| Formula | Space group | System | Method | Remark | Result |
|---|---|---|---|---|---|
| CsI<sub>3</sub> | Cmcm | - | ML-r²SCAN+rVV10 | - | E<sub>form</sub> -0.93 eV per atom |
| Al<sub>2</sub>Mg<sub>3</sub>P<sub>4</sub> | P-42m | - | ML-hybrid DFT (HSE06) | - | estimated band gap 1.76 eV |
| Hg<sub>x</sub>Zn<sub>1−x</sub>S (x = 0.5625)/In<sub>0.1875</sub>Al<sub>0.4375</sub>Ga<sub>0.375</sub>As<sub>0.8125</sub>P<sub>0.1875</sub> heterojunction, strained to In<sub>0.3125</sub>Ga<sub>0.6875</sub>As (110) | - | - | ML-HSE06+SOC | this method failed a lab check | valence band offset ΔE<sub>v</sub> (positive if lower in In<sub>0.1875</sub>Al<sub>0.4375</sub>Ga<sub>0.375</sub>As<sub>0.8125</sub>P<sub>0.1875</sub>) -0.68 eV |
| SrHg2 | P6/mmm | (10-11) surface | ML-r²SCAN+rVV10 | - | electron work function 3.14 eV |
| Mo<sub>6</sub>Cu<sub>2</sub>Sr<sub>3</sub>N<sub>12</sub> | Cm | (10-1) surface | ML-DFT (r2SCAN) | - | electron work function 3.48 eV |
| CuOHBr | Pbca | (001) surface | ML-DFT (r2SCAN) | - | ΔE<sub>ads</sub>(H<sub>2</sub>O) at the r²SCAN level -0.49 eV |
| crystalline Mo<sub>3</sub>Sc/a-Al<sub>2</sub>O<sub>3</sub> stack | - | - | ML-DFT (r2SCAN) | a learned potential made the glass | W<sub>sep</sub> (unrelaxed) 3.52 J/m2 |
| Fm-3m LiI(100) covered by I-4 Cu<sub>2</sub>ZnGeTe<sub>4</sub>(001) | - | - | ML-r²SCAN+rVV10 with HSE06 band edges | - | valence band offset ΔE<sub>v</sub> (positive if lower in LiI) 1.51 eV |
| RbTaNpO6 | P312 | - | ML-DFT (r2SCAN) | - | valence-band hole effective mass 29.9 m₀ |
| In<sub>2</sub>TlRbTe<sub>4</sub> | P4/mcc | V<sub>Rb</sub> defect, at the defect's most favorable μ limit | ML-r²SCAN+rVV10 with HSE06 band edges | further charges may be stable | defect formation energy at mid-gap 0.29 eV |
| AlVIr<sub>2</sub> | Cm | (111) surface | ML-DFT (r2SCAN) | - | E<sub>surf</sub> 2.51 J/m2 |
| La<sub>2</sub>BaO<sub>4</sub> | Fd-3m | Eu<sub>La</sub> defect, at the defect's most favorable μ limit | ML-r²SCAN with HSE06 band edges | further charges may be stable | defect formation energy at mid-gap 0.28 eV |
| Pd | Fm-3m | dilute Sb solute | ML-DFT (r2SCAN) | - | solution enthalpy referenced to the pure solute element -1.73 eV |
| Zn<sub>4</sub>O<sub>3</sub>S | R3m | - | ML-DFT (r2SCAN) | - | estimated band gap 1.05 eV |
| IrRb<sub>2</sub>Cl<sub>2</sub>F<sub>4</sub> | I4/mmm | - | ML-r²SCAN+rVV10 | - | valence-band hole effective mass 5.8 m₀ |
| AlCa<sub>3</sub>As<sub>3</sub> | Cmce | (010) surface, from the bulk band edges | ML-hybrid DFT (HSE06) | - | ionization energy 3.71 eV |